ScHfPt4Ga2 in P-6m2, No. 187 / ML-r²SCAN / plasma frequency 4.5 eV
N-terminated TaN(11−21) (ε-TaN type) covered by Pd(111) / ML-r2SCAN+rVV10 (remark: this method failed a lab check) / work of separation W_sep 3.2 J/m²
CuS on GaSb(110) / ML-r²SCAN / interfacial energy 0.1 J/m²
Ca3Pt3ZnAs4 (011) in Pmmm, No. 47 / ML-r²SCAN / surface energy γ 0.8 J/m²
BaMgBiF in P4/nmm, V on Mg's site / ML-r2SCAN+rVV10 with HSE06 band edges (remark: further charges may be stable) / transition level ε(+/0) measured from the VBM 0.4 eV
Y6Mg5Sn in Cmmm, No. 65 / ML-r2SCAN, quasi-harmonic to first order / direction-averaged linear expansion coefficient αL(300 K) computed with the r2SCAN functional 13 ppm/°C
NdHTe in P4/nmm, No. 129 / ML-r2SCAN+rVV10 / conduction-band effective mass 0.3 m0
Mg3MnVN5 (10-1) in P21, No. 4 / ML-r²SCAN / surface energy γ 1.4 J/m²
Zr2O4(CO2) in P-1, No. 2, (011) surface / ML-r2SCAN+rVV10 / surface energy γ 0.9 J/m²
Pd2GaAs in P21/c, No. 14 / ML-r²SCAN / plasma frequency 3.7 eV
IrSi on α-Ga2O3(11-20) / ML-r2SCAN with HSE06 band edges (remark: this method failed a lab check) / electron barrier height 0.5 eV
La4PTe2Se in P2/m, No. 10 / ML-r2SCAN+rVV10 / formation energy -2.0 eV/atom
a-Ti2Nb2O9/GaN insulator-semiconductor interface / ML-r2SCAN with hybrid band edges (remark: a learned potential made the glass; this method failed a lab check) / conduction band offset (CBO, Ti2Nb2O9 relative to GaN) 0.7 eV
LuAlNi3B in C2/m, No. 12 / ML-r²SCAN / plasma frequency 3.6 eV
SrCl2(111) [Fm-3m] on LiC(011) [Immm] / ML-r2SCAN+rVV10 (remark: this method failed a lab check) / work of separation W_sep 0.3 J/m²
fluorite-type CeO2(110) covered by Co(0001) / ML-r2SCAN+rVV10 (remark: this method failed a lab check) / work of separation W_sep 1.7 J/m²